Formula; Space group; Method; Mean imaginary part of the interband dielectric function from 800 to 2500 nm
RhTe; Cmcm; ML-r²SCAN+rVV10; 26.4
Ba3P4Sn2; C2/m; ML-r²SCAN+rVV10; 6.1
BaC3InSc3Si; P-62m; ML-r2SCAN; 14.6
Sr2Au3Ga5; P-4m2; ML-r2SCAN; 35.2
Ag2BrCaZn2; P-3m1; ML-r2SCAN; 20.8
Ag4Ba3In2; C2/m; ML-r2SCAN; 34.2
Ga2Ir5La5; P6/mmm; ML-r2SCAN; 37.4
Al4Co5Ga9Sc5; Imm2; ML-r2SCAN; 35.2